Machine-learning estimates, not calculations

formula	method	remark	W_sep [J/m2]
Re (0001)–fluorite-structured ThO2 (110) interface	ML-r²SCAN+rVV10	this method failed a lab check: a work of adhesion's change between two substrates	1.29